Surrogate-model predictions

According to ML-r2SCAN+rVV10, the P-3m1 Ni2In3(0001)/R-3 antimony triiodide (0001) interface (remark: this method failed a lab check: work of separation) has a work of separation of 0.4 J/m².
According to ML-r2SCAN+rVV10, Fm-3m PbSe(110) on I4/mmm Ba3In2O6(001) has a work of separation of 0.5 J/m².
According to ML-r2SCAN+rVV10, the Im-3m tantalum(110)/Pm-3m MgAu(100) interface has a work of separation of 3.3 J/m².
According to ML-r2SCAN+rVV10, the Pm-3m trinickel silicide (110)/Pca2_1 hafnium oxide (100) interface (remark: this method failed a lab check: work of separation) has a work of separation of 1.9 J/m².